Estimated by a model fitted to DFT

Formula, Space group, Case, Method, Remark, Result
4H-silicon carbide, P6_3mc, Be dopant on a Si site next to a vanadium dopant on a Si site, estimated DFT-HSE06, shallow levels aren't counted, (2−/3−) triple acceptor level above the valence band 3.12 eV
c-indium oxide, -, Nb(In)-S(O), ML-estimated DFT-HSE06, shallow levels aren't counted, (8+/6+) transition level above the valence band 0.36 eV